Learned estimates of DFT results for materials that may not exist (not simulated directly):

In9Hg4Pt3 in P-3m1
functional: ML-DFT (PBEsol)
estimated energy band gap: 0.00 eV

CuAsSe in Pccm
functional: ML-DFT (r2SCAN)
estimated energy band gap: 0.00 eV

ZnHfN in Ibam
functional: ML-DFT (PBEsol)
estimated energy band gap: 0.00 eV

Pt3Ag2Cu in P-3m1
functional: ML-DFT (r2SCAN)
estimated energy band gap: 0.00 eV

K2Ag2HfS4 in C222
functional: ML-r²SCAN+rVV10
estimated energy band gap: 2.29 eV

Cs6ZrSi3Sn2As12Se6 in P-1
functional: ML-r²SCAN+rVV10
estimated energy band gap: 1.51 eV

C34N44 in Amm2
functional: ML-r²SCAN+rVV10
estimated energy band gap: 2.98 eV

Sr8Hf2Ta19Fe14Co7Sn5Sb16S8 in Imm2
functional: ML-DFT (r2SCAN)
estimated energy band gap: 0.22 eV

NiHg3AlO5 in P-3m1
functional: ML-r²SCAN+rVV10
estimated energy band gap: 0.00 eV

Ru3Ge2 in C2/m
functional: ML-r²SCAN+rVV10
estimated energy band gap: 0.00 eV

Cd7(LiAsO4)4(AsO4)2 in P-1
functional: ML-r²SCAN+U
estimated energy band gap: 2.76 eV

La4Ni4BiMoO14 in P-6m2
functional: ML-r²SCAN+U
estimated energy band gap: 0.53 eV

InSr4S6 in Cc
functional: ML-r²SCAN+rVV10
estimated energy band gap: 0.74 eV

Ti7As in P222
functional: ML-DFT (r2SCAN)
estimated energy band gap: 0.00 eV

Sr2DyPd2 in Immm
functional: ML-DFT (r2SCAN)
remark: 4f levels left out
estimated energy band gap: 0.00 eV

Ti4Nb3Ge in Im-3m
functional: ML-DFT (r2SCAN)
estimated energy band gap: 0.00 eV

Si12H11FO4Te in P-1
functional: ML-r²SCAN+rVV10
estimated energy band gap: 2.43 eV

Sc2NiGa5 in I4/mmm
functional: ML-DFT (r2SCAN)
estimated energy band gap: 0.00 eV

Cs2S in P6_3/mmc
functional: ML-r²SCAN+rVV10
estimated energy band gap: 2.53 eV

KGeH3 in Pnma
functional: ML-r²SCANh
estimated energy band gap: 3.35 eV

La2MgPt2 in Immm
functional: ML-DFT (r2SCAN)
estimated energy band gap: 0.00 eV

Rb3F2 in R-3m
functional: ML-r²SCAN+rVV10
estimated energy band gap: 0.00 eV

LuHf2Pt3Sn2Bi in Imm2
functional: ML-DFT (r2SCAN)
estimated energy band gap: 0.67 eV

Au2SnTe3 in Imm2
functional: ML-r²SCAN+rVV10
estimated energy band gap: 0.00 eV